Crystal & Method & Shortest distance across [Å] \\
\hline
P63/mmc MgMoN2(10-12) on Fd-3m Ge(110) & ML-r2SCAN+rVV10 & 1.96 \\
ZrB2(10-11) (P6/mmm)/BaSi2O5(100) (Pnma) junction & ML-r2SCAN+rVV10 & 2.83 \\
Nb2AlC(0001) (P63/mmc)/AgGaTe2(110) (I-42d) junction & ML-r2SCAN+rVV10 & 2.67 \\
Cmcm SnSe(010) on I-42d AgAlSe2(101) & ML-r2SCAN+rVV10 & 2.59 \\
Rb2HgO2(001) (I4/mmm)/YB4(001) (P4/mbm) junction & ML-r2SCAN+rVV10 & 1.68 \\
Ag(100) (Fm-3m)/SrSb2O6(10-11) (P-31m) junction, lattice match 2 & ML-r2SCAN+rVV10 & 2.23 \\
CaS(100) (Fm-3m)/AlSb(100) (F-43m) junction & ML-r2SCAN+rVV10 & 2.37 \\
Mo(110) (Im-3m)/LiB3O5(210) (Pna21) junction & ML-r2SCAN+rVV10 & 2.11 \\